| formula | symmetry | case | method | lattice heat diffusivity [mm²/s] |
|---|---|---|---|---|
| O2 Sc1 Se1 Y1 | #99 | evaluated at temperature T = 300 K | ML-r²SCAN | 6.3 |